Surrogate-model predictions

With ML-predicted hybrid DFT (HSE06), we obtain for the Ti$_\text{Al}$–Co$_\text{i}$ pair in corundum (alumina) (remark: shallow levels aren't counted) a transition level ε(2−/−) measured down from the CBM of 0.46 eV.

Calculations on the Zn$_\text{Zr}$–Zr$_\text{i}$ pair in monoclinic zirconia with estimated hybrid DFT (HSE06) (remark: shallow levels aren't counted) yield a transition level ε(2−/−) measured down from the CBM of 0.33 eV.